compound	functional	remark	low-frequency dielectric constant
amorphous Hf83Ba8Se6La3 oxide	ML-r²SCAN	a learned potential made the glass	17.9